ML-r2SCAN meta-GGA gives LiAg2VO4 [P4_2/mcm] an E(next same-spin CB) − E(lowest CB) of 0.19 eV.

ML-r2SCAN+U gives Ca2NiF6 [P4_2/mnm] an E(next same-spin CB) − E(lowest CB) of 0.00 eV.